Approximate values from a learned model for possibly hypothetical materials (not first-principles results)

With ML-r2SCAN and r2SCAN+rVV10, we obtain for Ba2Sr6Ca4Se3S9 (Fdd2) an electronic permittivity of 4.58.
With ML-DFT-HSE06, we obtain for Ga3Mo4O16F (P-1) an electronic permittivity of 3.38.
Calculations on SrCdB2O5 (P21/c) with ML-DFT-r2SCAN yield an electronic permittivity by r2SCAN of 3.08.
With ML-DFT-HSE06, we obtain for BaY2TiO6 (P42/n) an electronic permittivity of 4.07.
With ML-DFT-HSE06, we obtain for Fr3Ba2Mg2Sn2RhF18 (P3) an electronic permittivity of 2.49.
Calculations on Dy3Y5O12 (Ia-3d) with ML-DFT-r2SCAN yield an electronic permittivity by r2SCAN of 3.75.
With ML-DFT-HSE06, we obtain for C7H8FNO2S (P21/c) an electronic permittivity of 2.63.
With ML-r2SCAN+U and HSE06, we obtain for CrIr2RhF12 (Pmn21) an electronic permittivity of 3.51.